# Predictions of a model fitted to DFT for real and hypothetical materials (not calculations)

Crystal  Space group  System  Functional  Remark  Result
ErSi2  Cmcm  (023) surface  ML-r2SCAN  -  work function φ 4.10 eV
amorphous Sr50Cu36Y14 oxide  -  -  ML-r2SCAN  a learned potential made the glass  formation energy E_f -2.51 eV per atom
monoclinic YWO4Cl  No. 12  -  ML-r2SCAN  -  shear modulus μ 21.1 GPa
triclinic MgSc2Zn2Te2Se4  No. 1  (01-1) slab  ML-r2SCAN  -  valence band maximum below the vacuum level 5.80 eV